Estimates for ideal, clean interfaces

the BaAg₅(101̄0)/PrSF(001) interface was studied in ML-predicted r²SCAN+rVV10 (remark: this method failed a lab check: work of separation), where its work per unit area to separate the interface into two free surfaces equals 1 J m-2.
the ZrIr₃(111)/Ti₂GaC(0001) interface was studied in ML-predicted r²SCAN+rVV10, where its work per unit area to separate the interface into two free surfaces equals 5.5 J m-2.